Machine-learning estimates, not calculations

Task: estimate the estimated r2SCAN+rVV10 result for the C15 NdPt2(110)/cubic Ge(110) interface (remark: this method failed a lab check: work of separation).
Answer: work per unit area to separate the interface into two free surfaces 2.69 J/m²

Task: estimate the estimated r2SCAN+rVV10 result for P4/mbm Ta3B2(100) on P-6m2 WC(10-10).
Answer: work per unit area to separate the interface into two free surfaces 5.27 J/m²

Q: What does estimated r2SCAN+rVV10 give for Mg(0001) on V-ended V2AlC(0001) (211 MAX structure) (remark: this method has passed no lab check, and failed one on pairs that react)?
A: The reversible work per unit area to separate the interface into two free surfaces is 2.74 J/m².

Task: estimate the estimated r2SCAN+rVV10 result for the tetragonal HfSiS(001)/chalcopyrite CaGeN2(001) interface (remark: this method failed a lab check: work of separation).
Answer: work per unit area to separate the interface into two free surfaces 0.71 J/m²